Values estimated by a neural network for known or invented materials (not simulated directly).

Task: estimate the ML-r2SCAN+rVV10 result for a film of Pt$_{3}$Sn(111) on ditungsten carbide (111) (remark: this method failed a lab check).
Answer: ideal work of separation (W$_{sep}$) 3.55 J/m2

Task: estimate the ML-r2SCAN+rVV10 result for a film of chromium(110) on Sr-terminated strontium stannate (010) (remark: this method failed a lab check).
Answer: ideal work of separation (W$_{sep}$) 1.22 J/m2

Q: What does ML-r2SCAN+rVV10 give for Rh(001) on Pd2Si(0001) (Fe2P structure) (remark: this method failed a lab check)?
A: The ideal work of separation (W$_{sep}$) is 3.95 J/m2.

Q: What does ML-r2SCAN+rVV10 give for a film of titanium nitride (001) on magnesium tungstate ($\bar{1}$11) (remark: this method failed a lab check)?
A: The ideal work of separation (W$_{sep}$) is 1.10 J/m2.

Task: estimate the ML-r2SCAN+rVV10 result for a film of platinum(001) on titanium carbide (110) (remark: this method failed a lab check).
Answer: ideal work of separation (W$_{sep}$) 5.03 J/m2

Q: What does ML-r2SCAN+rVV10 give for a film of zinc(0001) on yttrium disilicate (110) (remark: this method failed a lab check)?
A: The ideal work of separation (W$_{sep}$) is 0.63 J/m2.

Q: What does ML-r2SCAN+rVV10 give for Pt3Sn(111) on ZrSiO4(100) (zircon structure) (remark: this method failed a lab check)?
A: The ideal work of separation (W$_{sep}$) is 0.82 J/m2.

Q: What does ML-r2SCAN+rVV10 give for a film of CuAu(101) on TiAl-terminated Ti$_{3}$AlC(111) (remark: this method failed a lab check)?
A: The ideal work of separation (W$_{sep}$) is 3.85 J/m2.

Q: What does ML-r2SCAN+rVV10 give for a film of tin(100) on polar orthorhombic hafnia-structured zirconia(210) (remark: this method failed a lab check)?
A: The ideal work of separation (W$_{sep}$) is 0.71 J/m2.

Q: What does ML-r2SCAN+rVV10 give for a film of silver(111) on calcium carbonate (10$\bar{1}$4) (remark: this method failed a lab check)?
A: The ideal work of separation (W$_{sep}$) is 0.50 J/m2.

Q: What does ML-r2SCAN+rVV10 give for a film of CuAu(101) on niobium pentoxide (111) (remark: this method failed a lab check)?
A: The ideal work of separation (W$_{sep}$) is 0.73 J/m2.

Task: estimate the ML-r2SCAN+rVV10 result for a film of bismuth(0001) on polar orthorhombic hafnia-structured zirconia(210) (remark: this method failed a lab check).
Answer: ideal work of separation (W$_{sep}$) 0.48 J/m2

Q: What does ML-r2SCAN+rVV10 give for a film of sodium(110) on Al-terminated lithium aluminate (101) (remark: this method failed a lab check)?
A: The ideal work of separation (W$_{sep}$) is 1.14 J/m2.

Q: What does ML-r2SCAN+rVV10 give for Cu3Au(111) on NbC(110) (rock salt structure) (remark: this method failed a lab check)?
A: The ideal work of separation (W$_{sep}$) is 3.21 J/m2.

Task: estimate the ML-r2SCAN+rVV10 result for a film of gold(001) on beryllium oxide (10$\bar{1}$0) (remark: this method failed a lab check).
Answer: ideal work of separation (W$_{sep}$) 0.61 J/m2

Task: estimate the ML-r2SCAN+rVV10 result for a film of gallium(010) on calcium molybdate (001) (remark: this method failed a lab check).
Answer: ideal work of separation (W$_{sep}$) 0.52 J/m2